Estimates, from a fitted model

For each compound: ML-estimated energy gap [electronvolts]; ML-estimated atomic volume [Å³/atom]
Sr3Bi0.6Sb0.4N0.92O0.06, 0.90 28.2
Na2In1.9V0.1GeSe6, 2.34 28.4
Sn5Zn4K5H4O17N, 3.33 13.97
TlTe2O6, 1.98 14.27
Li2Ga1.4In0.6GeS6, 3.50 21.5
CdSbSe3, 1.42 26.4
InBa2SbO6, 3.08 14.06
TiTa3S6, 0.23 17.79
PdK2I4, 1.32 41.8
WMg2SrO6, 3.68 11.64
Cl7Nb3S5, 1.89 23.2
KMn0.94Mg0.06C3N3, 2.93 16.81
Pd3Al4Se3O9, 1.87 13.77
FeDyTe3, 0.16 26.5
Mn0.8Mg3.2Ta2O9, 3.49 11.02
ZnAg2GeTe4, 0.80 29.6
Mg0.3Zn0.7S [No. 216], 4.02 20.5
As2Te2.82S0.18, 0.75 28.1
Bi1.49Sc0.51S3, 1.05 24.2
LaHo3S6, 2.31 23.2
Tb2.9Tm0.1Fe0.1Ga1.6S7, 1.99 21.6
Rb2LiIrC6N6 [Fm-3m], 6.30 18.16
BaCu2CdSe4, 1.28 24.7
Pr5As2S9Cl3, 2.54 24.3